These calculated values have been blurred a little, so none is exact.

The table lists the approximate r²SCAN binding energy (positive if they attract) (Ge_Si(0) + Na_i(-1) → Ge_Si–Na_i(-1)) for the Ge–Na complex (Ge_{Si}–Na_{i}) in quartz (silicon(IV) oxide) (P3221) (remark: the host may rearrange around Ge_Si–Na_i(-1); the host may rearrange around Na_i(-1)) as about 2.9 eV.
In the approximate HSE06 description of the Ga–vacancy complex (Ga_{Si}–V_{Si}) in 4H-carborundum (P63mc) (remark: Ga_Si–v_Si(0) can rearrange into a lower defect; Ga_Si–v_Si(-1) can rearrange into a lower defect; Ga_Si–v_Si can rearrange into a lower defect), the transition level below conduction band (0/-1) is 2.32 eV.
For the In0.5Ga0.5P/GaAs(001) heterojunction with an interfacial H interstitial (1.56×10¹⁴/cm²), the approximate r²SCAN segregation energy (from the interior of In0.5Ga0.5P) is about 0.1 eV.
For PbS(100) on top of Ba3In2O6(001), the work of separation at the approximate r2SCAN+rVV10 level of theory is about 1.0 J/m².
In approximate HSE06, the binding energy (positive if they attract) (C_O(+3) + N_O(0) → C_O–N_O(+3)) associated with the C–N complex (C_{O}–N_{O}) in alpha-aluminium oxide (remark: the host may rearrange around C_O–N_O(+3)) is 3.7 eV.
If you need the energy relative to the main interface site (in place of Si, in the third atomic layer of Si) for Al substituting for Ge or Si at the Si0.5Ge0.5/Si(111) heterointerface (1.95×10¹⁴/cm²) (remark: the alloy is an ordered stand-in), approximate r²SCAN gives 0.3 eV.
Within approximate r²SCAN, the lowest energy found relative to the nearest pair (charge -1, 4.01 Å apart) for Ga on Ge's site next to a vacancy of Ge in diamond-cubic Ge (Fd-3m) comes to 0.3 eV.
System: the InxGa1−xP (x = 0.0625)/AlxGa1−xP (x = 0.3125) interface, pseudomorphic on Al0.75Ga0.25P(001); functional: approximate HSE06 + spin-orbit coupling; hole barrier from the first layer into the second: about 0.2 eV.
